Approximate values from a learned model for real and hypothetical materials (not first-principles results).

ML-DFT (r2SCAN) run on amorphous Al48W43Ta9 oxide (remark: a learned potential made the glass) finished: static dielectric constant = 8.5
ML-hybrid DFT (HSE06) run on In17GaCo6O36 (space group #1) finished: predicted band gap = 3.16 eV
ML-r2SCAN+rVV10 run on Fm-3m Al(110) on P6/mmm LaZn5(11-21) (remark: this method failed a lab check) finished: work of separation = 2.07 J/m²
ML-revTPSS run on ThMgNi2 (space group P31) finished: predicted band gap = 0.00 eV
ML-r2SCAN+rVV10 run on Sr2Ta2O7(010) with a Ca3Ti2O7(100) overlayer (remark: this method failed a lab check) finished: work of separation = 1.08 J/m²
ML-DFT (r2SCAN) run on CdGeSbP (space group #9), (100) surface finished: ionization potential = 4.89 eV
ML-r2SCAN, quasi-harmonic to first order run on Tb8CP6 (space group Fm-3m) finished: mean linear thermal expansion at 300 K by r2SCAN = 8.5 10⁻⁶/K
ML-r2SCAN, quasi-harmonic to first order run on MoFeC (space group #14) finished: mean linear thermal expansion at 300 K by r2SCAN = 6.7 10⁻⁶/K
ML-r2SCAN+D4 run on HfSnTeS3 (space group Cmc21) finished: mean lattice thermal conductivity with one isotope of each element at 300 K by the Boltzmann equation in r2SCAN = 4.2 W/(m K)
ML-DFT (r2SCAN) run on Ti2RhGe2 (space group P4/mbm) finished: formation energy = -0.73 eV per atom
ML-r2SCAN+rVV10 run on non-crystalline indium-germanium-arsenic-tellurium (5 at.% In, 13 at.% Ge, 35 at.% As and 47 at.% Te) (remark: a learned potential made the glass) finished: Young's modulus = 22.6 GPa
ML-DFT (r2SCAN) run on BaMn2P2 (space group #139), neutral manganese vacancy, in the manganese-rich limit finished: formation energy = 2.03 eV
ML-r2SCAN, quasi-harmonic to first order run on YbAgAl2 (space group Pccm) finished: mean linear thermal expansion at 300 K by r2SCAN = 14.9 10⁻⁶/K
ML-r2SCAN+rVV10 run on hexagonal CdS(10-10) with a cubic LaAlO3(100) overlayer (remark: this method failed a lab check) finished: work of separation = 0.91 J/m²
ML-DFT (r2SCAN) run on GaHf2TaO8 (space group #121) finished: predicted band gap = 4.05 eV
ML-r2SCAN with HSE06's shift run on amorphous Ta50La25Te18Bi7 oxide (remark: a learned potential made the glass; this method failed a lab check) finished: predicted Tauc gap = 4.29 eV
ML-r2SCAN+rVV10 run on non-crystalline Ti25.2Hf6.7Al1.7O66.4 (remark: a learned potential made the glass) finished: Young's modulus = 131 GPa
ML-r2SCAN+U run on MnGeBO5 (space group P-1) finished: predicted band gap = 1.49 eV
ML-DFT (r2SCAN) run on BePd on amorphous ZrO2 (remark: a learned potential made the glass; this method failed a lab check) finished: effective work function = 3.98 eV
ML-DFT (r2SCAN) run on NaSrAlF6 (space group #149) finished: hole mass = 21.2 m_e
ML-r2SCAN+rVV10 with HSE06 band edges run on SnF3(100)/BPO4(100) stack finished: valence offset (film less substrate) = 3.09 eV
ML-DFT (r2SCAN) run on Li4Ti8Ge4H2O27 (space group P-1) finished: mean linear thermal expansion at 300 K = 8.7 ppm/K
ML-DFT (r2SCAN) run on Sc3Mn4Ni8Sb9 (space group Pmm2) finished: plasma frequency = 2.69 eV
ML-DFT (r2SCAN) run on amorphous Al47Sb31La22 oxide (remark: a learned potential made the glass) finished: formation energy = -2.83 eV/atom
ML-DFT (r2SCAN) run on Mg5Zn2O7 (space group C2/m) finished: mean lattice thermal conductivity with one isotope of each element at 300 K by the Boltzmann equation in r2SCAN = 13.8 W/(m K)
ML-hybrid DFT (HSE06) run on non-crystalline Si20.8La10.8Y4.3O64.2 (remark: a learned potential made the glass) finished: predicted gap with tail states = 5.80 eV
ML-DFT (r2SCAN) run on PrIrSi2 (space group P-1), (010) surface finished: work function = 4.00 eV
ML-r2SCAN+rVV10 with HSE06 band edges run on NiAl(110)/CaF2(110) interface finished: electron barrier = 3.53 eV
ML-DFT (r2SCAN) run on AuCo/a-ZrO2 (remark: a learned potential made the glass) finished: unrelaxed work of separation = 0.76 J/m²
ML-r2SCAN+rVV10 run on Zn3In2S6 (space group P3m1) finished: hole mass = 0.94 m_e
ML-r2SCAN+rVV10 run on CsTlNd2I4 (space group #156) (remark: 4f levels left out) finished: predicted band gap = 0.41 eV
ML-r2SCAN+rVV10 with HSE06 band edges run on monolayer PtSe2 on Sb(0001) (remark: this method failed a lab check) finished: electron barrier = 0.41 eV